Estimated by a model fitted to DFT

alpha-Al2O3, interstitial H atom next to Si substituting for O by estimated HSE06 -> complex binding energy with E_F at mid-gap 2.17 eV
m-HfO2, B on Hf's site next to interstitial F by ML-HSE06 -> charge-conserving binding energy for B_Hf(-3) + F_i(-1) → B_Hf–F_i(-4) 0.03 eV